TbVO$_4$ in P2$_1$/c, point defect F$_{\mathrm{O}}$; ML-r²SCAN with HSE06 band edges (remark: further charges may be stable; 4f levels left out); transition level ε(+/0) measured from the VBM: 3.44 eV